Surrogate-model predictions

At the surrogate r²SCAN+rVV10 level, a Pm-3m HoRh (111)/Cmcm HfTe5 (010) junction shows a work of separation of 1.92 J/m².
At the surrogate r²SCAN+rVV10 level, a Pm-3m SrMg (100)/P63/mmc Co (0001) junction shows a work of separation of 2.47 J/m².
According to surrogate r²SCAN+rVV10, P6/mmm YbSi2(11-20) on Fm-3m Xe(100) (remark: this method failed a lab check: work of separation) has a work of separation of 0.21 J/m².
According to surrogate r²SCAN+rVV10, a Fm-3m CaF2 (110)/P21/m HfSe3 (001) junction has a work of separation of 0.31 J/m².